| crystal | symmetry | functional | ionization potential [eV] |
|---|---|---|---|
| Rb2VClI5(102) | P4/mmm | ML-r²SCAN | 5.9 |